Estimates, from a fitted model

Columns: ML-estimated thermal conductivity [W/(m K)]; ML-estimated formation energy [eV/atom]; ML-estimated volume per atom [Å³/atom]
Zr0.93Ti0.07S3 = 4.3 -1.58 20
KB0.15Lu0.85W2O8 = 2.7 -2.64 12.8
Cs2HoLuF8 = 1.6 -3.96 18.5
Y0.06Ti0.94O1.926 = 4.2 -3.32 10.9
C2IrS7Sr2 = 1.2 -0.90 22
BaYOF3 = 2.6 -4.18 15.7
Gd2.9Ba0.1Fe5O12 = 4.1 -2.54 12.2
Zn3SbPS3 = 2.3 -0.60 21
CaMg2Ga2 (P-3m1) = 39 -0.33 23
Zn0.8Be0.2Se = 5.0 -0.88 21
YbZn2Bi2 = 1.9 -0.41 27
KY(MoO4)2 (C2/c) = 3.1 -2.55 14.0
AgBiTeO = 0.61 -0.60 21
Dy1.97Ni0.03O3 = 7.0 -3.86 14.9
Sr2CuPd2 = 45 -0.48 23
TlPS2 = 1.1 -0.33 25
C5S4 = 5.6 0.36 18.8
RbCl0.9Br0.1 = 1.9 -2.23 36
AlH5Br2O6 = 1.3 -1.04 11.7
K7NaZr6O16 = 2.3 -3.04 15.7
Cs0.9Li0.1F = 0.56 -2.89 25
PbMo0.8W0.2O4 = 1.4 -1.82 15.0
Y2Ru12Ge7 (P63/m) = 8 -0.40 15.2
MgAs (Pbca) = 2.3 -0.59 22
Nd0.01Ho0.99PO4 = 7.6 -3.42 11.9
CaTiI3F9 = 1.0 -2.41 19.1
SnSe0.26S0.74 = 1.1 -0.51 25
Ba1.9La0.001F1.1 (Fm-3m) = 6.5 -2.35 36
TiCrTe3 = 1.3 -0.62 25
KAg3S2 = 0.47 -0.50 22
Ir2W0.85Te0.15O7 = 8 -1.24 11.3
EuSb5O14 = 4.6 -1.86 12.6